Estimated by a model fitted to DFT

monoclinic HfO2, K_i interstitial paired with an O interstitial / surrogate HSE06 / binding energy evaluated at the conduction band's bottom: 0.67 eV
alpha-Al2O3, nearest-neighbour configuration of La at a site normally held by Al and the Se-on-O substitution / estimated HSE06 / pair binding energy for a Fermi level at mid-gap: 0.36 eV
α-Ge, complex of P in place of one Ge atom and a Cl atom at an interstitial site / ML-predicted HSE06 / binding energy (positive if they attract) (P_Ge(+1) + Cl_i(+1) → P_Ge–Cl_i(+2)): -0.05 eV
Si2N2O (Cmc21), extra, interstitial H atom next to a K interstitial / surrogate HSE06 / fixed-charge binding energy (q = -2): -0.21 eV